Approximate values from a learned model for possibly hypothetical materials

When CsGe$_{4}$P$_{3}$ (P4/mmm, No. 123) (evaluated at temperature T = 300 K) is calculated with ML-r2SCAN, the isotopically pure lattice thermal conductivity is 3.6 W/(m K). When Na$_{4}$Pr$_{6}$AsI$_{2}$BrO$_{20}$ (P$\bar{1}$, No. 2) is calculated with ML-r²SCAN+rVV10, the mean lattice thermal conductivity with one isotope of each element at 300 K by the Boltzmann equation in r2SCAN is 1.73 W/(m K). When neodymium vanadate (NdVO$_{4}$) (P4$_{3}$32, No. 212) (evaluated at temperature T = 300 K) is calculated with ML-r2SCAN, the isotopically pure lattice thermal conductivity is 4.5 W/(m K). We ran ML-r²SCAN+rVV10 on Ba2Na2B31WN34 (P43212) (temperature: 300) and found that its mean lattice thermal conductivity with one isotope of each element at 300 K by the Boltzmann equation in r2SCAN is 21.7 W/(m K). When BaBe(PO$_{4}$)F (P2$_{1}$/c, No. 14) (evaluated at temperature T = 300 K) is calculated with ML-r2SCAN, the isotopically pure lattice thermal conductivity is 1.93 W/(m K). We ran ML-r2SCAN on CsLuCdTe$_{3}$ (Cmcm, No. 63) and found that its mean lattice thermal conductivity with one isotope of each element at 300 K by the Boltzmann equation in r2SCAN is 0.91 W/(m K). When Zr2WO6 (P-1) (at 300 K) is calculated with ML-r²SCAN+U, the isotopically pure lattice thermal conductivity is 18.6 W/(m K). When Cs$_{2}$NbOCl$_{5}$ (I4mm, No. 107) (evaluated at temperature T = 300 K) is calculated with ML-r2SCAN, the isotopically pure lattice thermal conductivity is 0.65 W/(m K). When BaCaZnSbAs (Cmc2$_{1}$, No. 36) (evaluated at temperature T = 300 K) is calculated with ML-r²SCAN+rVV10, the isotopically pure lattice thermal conductivity is 1.85 W/(m K). We ran ML-r2SCAN on Sr$_{4}$AlSbO$_{8}$ (Cmmm, No. 65) (evaluated at temperature T = 300 K) and found that its isotopically pure lattice thermal conductivity is 5.6 W/(m K). When CsFeW$_{2}$O$_{8}$ (P$\bar{3}$, No. 147) (evaluated at temperature T = 300 K) is calculated with ML-r²SCAN+U, the isotopically pure lattice thermal conductivity is 1.19 W/(m K). We ran ML-r²SCAN+U on CsNi$_{2}$CoO$_{6}$ (P$\bar{3}$1m, No. 162) (evaluated at temperature T = 300 K) and found that its isotopically pure lattice thermal conductivity is 29.6 W/(m K).